Surrogate-model predictions

* Be(0001) on Si-terminated FeSi-structured CoSi(111): ML-predicted r2SCAN+rVV10 (remark: this method has passed no lab check, and failed one on pairs that react) work of separation 3.6 J/m²
* Pt$_{3}$Si(11-1) (C2/m)/NbB$_{2}$(11-20) (P6/mmm) stack: ML-predicted r2SCAN+rVV10 work of separation 3.96 J/m²